Learned estimates of DFT results for known or invented materials (not first-principles results)

* HgAu₄P₂H₄Br₂ (C2/m): ML-r²SCAN+rVV10 hole mass 0.57 m_e